None of the values below was calculated or measured; each is a machine-learned estimate of what the named method would yield. Some random noise has been added.

Turning to an interface between NbGe2 and Si(111) containing one Au atom in an interstitial position (remark: an idealized interface), the surrogate r2SCAN solute segregation energy (energy with the dopant at its preferred interface site less that with it in the semiconductor) amounts to -1.7 eV.
For an interface between Pt and SiGe(110) containing interstitial Pt (remark: an idealized interface), the best-site segregation energy (interface minus semiconductor interior) expected from surrogate r2SCAN is -2.66 eV.
Our surrogate HSE06 estimate of the total cluster binding energy for the vacancy-centred Te2V cluster in Ge (remark: all defects neutral) is 4.95 eV.
For reference, the surrogate r2SCAN dopant segregation energy for an extra Al atom between lattice sites at the boundary between Si(001) and a film of NbCo2Ga (relaxed from COD 1524143) (remark: an idealized interface) is about -1.94 eV.
Result for a substitutional Cr atom in the first coordination shell of Co at a site normally held by Ge in germanium, surrogate HSE06 level, binding energy (neutral pair relative to its separate neutral parts, positive if bound): about 1.3 eV.
The surrogate r2SCAN+rVV10 functional places the relaxed film-substrate work of separation for the Nb(110)/BaO-ended cubic perovskite-type BaTiO3(001) interface after the addition of N at 5.3 atoms per nm² (remark: this method failed a lab check: a work of adhesion's change between two substrates) at 1.3 J/m².
The value we adopt for the surrogate r2SCAN segregation energy (negative when the best interface site is more stable than a site inside the semiconductor) of one W atom in an interstitial position placed at the Lu-on-Si(111) interface (remark: an idealized interface) is -2.51 eV.
When the RuAl(110)/rhombohedral MoB2-type MoB2(10-14) junction incorporating Al at 0.56 monolayer coverage (remark: this method has passed no lab check, and failed one on pairs that react) is treated with surrogate r2SCAN+rVV10, the relaxed interfacial work of separation is 2.85 J/m².
The table lists the surrogate r2SCAN+rVV10 relaxed separation work (lower of the values for leaving the impurity on the film or on the substrate) for the Cr(110)/TiSi-ended Mn5Si3-type Ti5Si3(10-11) junction incorporating 3.3 N atoms per square nanometre (remark: this method has passed no lab check, and failed one on pairs that react) as 3.3 J/m².
The entry for Pt(111) deposited over Al at 8.8 atoms per nm² on Ga-ended Ti2GaC(0001) (211 MAX structure) (remark: not checked against measurements) records the surrogate r2SCAN relaxed work of adhesion as 2.4 J/m².
For the defect-pair binding energy (all species neutral, positive for attraction) of a defect pair in bulk 2H-WSe2 with the vanadium interstitial next to the Nb_i defect, surrogate HSE06 yields 3.26 eV.
